ML-r²SCAN gives MoN on top of CdZnTe₂(001) a specific interface energy γi of -2.2 J/m^2.